Surrogate-model predictions for materials that may not exist:

Na3Li3La4O9 in P21/m was studied in ML-HSE06, where its total (electronic + ionic) dielectric constant equals 20.3.